crystal	space group	theory	remark	result
SrMoSi2(001) surface	P21/m, No. 11	ML-r2SCAN meta-GGA	-	work function 2.93 eV
Ta3Co	P4/mmm	ML-r2SCAN meta-GGA	-	formation energy -0.06 eV/atom
Li4Bi20Te3Ir3Rh2	Pm, No. 6	ML-r2SCAN+rVV10	-	estimated band gap 0.00 eV
H56C17N13Si14 glass (density 1.827 g/cm³)	-	ML-r2SCAN+rVV10	a learned potential made the glass	Young's modulus 65 GPa